# Estimates from a network trained on simulations for materials that may not exist (not first-principles results)

Calculations on triclinic Ba7O13 [P-1, #2] with ML-r²SCAN+U shifted to the HSE06 gap yield an efficiency of an ideal solar cell 0.5 μm thick by direct absorption of 0 %.

Calculations on Cs3Ag3Nb2S8 [C2] with ML-r²SCAN+rVV10 shifted to the HSE06 gap yield an onset of direct absorption at 1 per μm of 3.1 eV.

With ML-r2SCAN meta-GGA, we obtain for cubic V3Cu3PbS8 [F-43m, #216] an interband ε2 (5 eV) of 5.6.

With ML-r²SCAN and HSE06, we obtain for monoclinic CsCrSb2S7 [P21, #4] a largest harvesting figure of 0.4 GPa.